{"formula": "La2NI3 (2 2 1) surface", "sg": "Cmme, No. 67", "case": "from the bulk band edges", "xc": "ML-HSE06", "ionization potential [eV]": 6.08}
{"formula": "Sr2Mn2Ag4RhSe2S8", "sg": "Pmmn, No. 59", "xc": "ML-r2SCAN", "estimated band gap [eV]": 0.00}
{"formula": "Mn3Co2IrPt2Rh4", "sg": "Pm, No. 6", "xc": "ML-r2SCAN", "plasma frequency [eV]": 3.41}
{"formula": "RhCu7Al6", "sg": "R-3m, No. 166", "xc": "ML-r2SCAN", "estimated band gap [eV]": 0.00}